Within ML-r²SCAN, ZrAs₂O₇ (zirconium pyroarsenate) in P2₁/c, #14 is found to have a static permittivity of 8.3.
I41/amd Zr9S2(001) on Fm-3m MgO(100), fit 2 was studied in ML-r2SCAN+rVV10 with HSE06 band edges (remark: this method failed a lab check), where its electron barrier equals 2.26 eV.
a-Al₂O₃-La₂O₃-SiO₂ (molar ratio 42.9:35.7:21.4) was studied in an ML model of a learned potential, where its density equals 4.42 g/cm³.
Ni₃Si(110) (Pm3̄m)/TiS₃(101̄) (P2₁/m) was studied in ML-r2SCAN+rVV10 with HSE06 band edges (remark: this method failed a lab check), where its electron barrier equals 0.38 eV.
Fe₅₇Nb₂₄Al₁₉ metallic glass was studied in ML-r²SCAN (remark: a learned potential made the glass), where its density equals 7.09 g/cm³.
Within ML-r²SCAN, TaRu on InAlP₂(110) is found to have an interface energy of 0.42 J/m².
Within ML-r2SCAN+rVV10, AcZnFe2Ru2 in P-3m1 is found to have a predicted band gap of 0.00 eV.
Within ML-r2SCAN+rVV10 with HSE06 band edges, Ba₂Nb₅O₉(001) (P4/mmm)/Pb₂OClF(001) (Cmme) (remark: this method failed a lab check) is found to have an electron barrier of -0.10 eV.
Na₂Li₂B₂O₅ in Cmcm, #63 was studied in ML-r²SCAN, where its static permittivity equals 6.45.
Within an ML model of a dielectric-dependent hybrid + SOC, β-In0.25Ga1.75O3/β-AlGaO3 on β-In0.25Ga1.75O3(−201) (remark: this method failed a lab check) is found to have an electron barrier from the first layer into the second of 0.79 eV.
Within ML-r2SCAN+rVV10, P-3m1 Pd3P2S8(0001) on P63/mmc CuAlO2(11-20), fit 2 (remark: this method failed a lab check) is found to have a work of separation of 0.37 J/m².
V₃InGe₂ in Immm, #71 was studied in ML-r²SCAN, where its plasma frequency equals 2.16 eV.